Task: estimate the ML-G0W0 with spin-orbit coupling result for FrTa(AsO$_4$)$_2$ (C2/m).
Answer: estimated band-gap energy 6.05 eV